Estimated by a model fitted to DFT

surrogate r2SCAN+rVV10 gives a film of P42/mnm germanium dioxide (100) on C2/m zinc pyrovanadate (110) an ideal work of separation of 0.92 J/m².

surrogate r2SCAN+rVV10 predicts that a film of R-3m yttrium oxyfluoride (0001) on F-43m aluminum phosphide (111)A has an ideal work of separation of 1.16 J/m².